ML-r²SCAN+rVV10 with HSE06 band edges predicts that GeS2(001) (P2_1/c) grown on AlN(10-10) (P6_3mc) has a hole barrier from GeS2 into AlN of -0.11 eV.
ML-r²SCAN+rVV10 with HSE06 band edges predicts that LaBr3(11-20) (P6_3/m) grown on SrZnO2(101) (Pnma) has a hole barrier from LaBr3 into SrZnO2 of -2.14 eV.
ML-r²SCAN+rVV10 with HSE06 band edges predicts that I4/mmm OsAl2(001) on P213 OsSi(100) has a hole barrier from OsAl2 into OsSi of -0.55 eV.
ML-r²SCAN+rVV10 with HSE06 band edges predicts that Pnnm FeSe2(101) on P42/mnm SnO2(101), fit 2 has a hole barrier from FeSe2 into SnO2 of 2.27 eV.
ML-r²SCAN+rVV10 with HSE06 band edges predicts that InGa3N4(010) (Cm) [wurtzite (11-20)] grown on NaMgAs(001) (P4/nmm) has a hole barrier from InGa3N4 into NaMgAs of -0.67 eV.
ML-r²SCAN+rVV10 with HSE06 band edges gives C(100) (Fd-3m) grown on ZnIn2Se4(100) (I-4) a hole barrier from C into ZnIn2Se4 of -0.45 eV.
ML-r²SCAN+rVV10 with HSE06 band edges predicts that P2/c ScTaO4(010) on Fd-3m MgAl2O4(111) has a hole barrier from ScTaO4 into MgAl2O4 of -0.86 eV.
ML-r²SCAN+rVV10 with HSE06 band edges predicts that BaCO3(101) (Pnma) grown on Cu2O(110) (Pn-3m), lattice match 2 has a hole barrier from BaCO3 into Cu2O of -2.71 eV.
ML-r²SCAN+rVV10 with HSE06 band edges predicts that F-43m ZnS(110) on Fm-3m LiH(100) has a hole barrier from ZnS into LiH of 0.07 eV.
ML-r²SCAN+rVV10 with HSE06 band edges gives R-3 YI3(0001) on P42/nmc ZrO2(100), fit 2 a hole barrier from YI3 into ZrO2 of 0.03 eV.
ML-r²SCAN+rVV10 with HSE06 band edges gives InP(110) (F-43m) grown on LaYO3(110) (Pnma) a hole barrier from InP into LaYO3 of 1.98 eV.
ML-r²SCAN+rVV10 with HSE06 band edges predicts that MgF2(100) (P4_2/mnm) grown on ZnSe(110) (F-43m) has a hole barrier from MgF2 into ZnSe of -5.60 eV.
ML-r²SCAN+rVV10 with HSE06 band edges gives RbTbS2(0001) (R-3m) grown on BaMg2Sb2(0001) (P-3m1) (remark: 4f levels left out) a hole barrier from RbTbS2 into BaMg2Sb2 of 0.77 eV.
ML-r²SCAN+rVV10 with HSE06 band edges gives P63mc CdS(11-20) on P-3m1 CaMg2As2(0001) a hole barrier from CdS into CaMg2As2 of -1.25 eV.
ML-r²SCAN+rVV10 with HSE06 band edges gives BaO2(001) (I4/mmm) grown on GaAs(100) (F-43m) a hole barrier from BaO2 into GaAs of -1.87 eV.
ML-r²SCAN+rVV10 with HSE06 band edges gives AgLaOS(001) (P4/nmm) grown on Si(100) (Fd-3m) a hole barrier from AgLaOS into Si of -0.62 eV.
ML-r²SCAN+rVV10 with HSE06 band edges predicts that CaTiO3(010) (Pnma) grown on Sr2B2O5(001) (P2_1/c) has a hole barrier from CaTiO3 into Sr2B2O5 of 0.30 eV.
ML-r²SCAN+rVV10 with HSE06 band edges gives MgTe2O5(001) (Pbcn) grown on CuAlSe2(101) (I-42d) a hole barrier from MgTe2O5 into CuAlSe2 of -0.70 eV.
ML-r²SCAN+rVV10 with HSE06 band edges predicts that MnF2(100) (P4_2/mnm) grown on Ca3VN3(010) (Cmcm) has a hole barrier from MnF2 into Ca3VN3 of -2.55 eV.
ML-r²SCAN+rVV10 with HSE06 band edges gives ZnGa2O4(111) (Fd-3m) grown on CaF2(111) (Fm-3m) a hole barrier from ZnGa2O4 into CaF2 of 3.19 eV.
ML-r²SCAN+rVV10 with HSE06 band edges gives As2Se3(010) (P2_1/c) grown on ScF3(110) (Pm-3m) a hole barrier from As2Se3 into ScF3 of 5.78 eV.
ML-r²SCAN+rVV10 with HSE06 band edges predicts that MgGeAs2(110) (I-42d) grown on InP(110) (F-43m) has a hole barrier from MgGeAs2 into InP of 0.21 eV.
ML-r²SCAN+rVV10 with HSE06 band edges predicts that I-42m Cu2CdSiTe4(103) on P63/mmc BN(0001) has a hole barrier from Cu2CdSiTe4 into BN of 2.02 eV.
ML-r²SCAN+rVV10 with HSE06 band edges gives Mg3Sb2(0001) (P-3m1) grown on RbLuO2(0001) (R-3m) a hole barrier from Mg3Sb2 into RbLuO2 of -0.15 eV.
ML-r²SCAN+rVV10 with HSE06 band edges predicts that Pnma PbCl2(101) on I41/a BaWO4(001) has a hole barrier from PbCl2 into BaWO4 of 0.83 eV.
ML-r²SCAN+rVV10 with HSE06 band edges gives R-3m Sr3V2O8(0001) on P63/m Ba4Ta2O9(0001) a hole barrier from Sr3V2O8 into Ba4Ta2O9 of -0.33 eV.
ML-r²SCAN+rVV10 with HSE06 band edges predicts that ScCl3(0001) (R-3) grown on Te(10-10) (P3_121) has a hole barrier from ScCl3 into Te of -4.17 eV.
ML-r²SCAN+rVV10 with HSE06 band edges predicts that Pbca ZnSb(100) on Cmc21 Sr2Nb2O7(010) has a hole barrier from ZnSb into Sr2Nb2O7 of 3.16 eV.
ML-r²SCAN+rVV10 with HSE06 band edges gives ZnSiO3(100) (C2/c) grown on Te2O5(10-1) (P2_1) a hole barrier from ZnSiO3 into Te2O5 of 0.12 eV.
ML-r²SCAN+rVV10 with HSE06 band edges predicts that P-31m CdAs2O6(10-10) on Fd-3m Ge(111) has a hole barrier from CdAs2O6 into Ge of -3.73 eV.
ML-r²SCAN+rVV10 with HSE06 band edges predicts that AgAlTe2(103) (I-42d) grown on GaAs(111)A (F-43m), lattice match 3 has a hole barrier from AgAlTe2 into GaAs of -0.20 eV.
ML-r²SCAN+rVV10 with HSE06 band edges predicts that Fm-3m Li2O(111) on Fm-3m MgO(100) has a hole barrier from Li2O into MgO of 0.53 eV.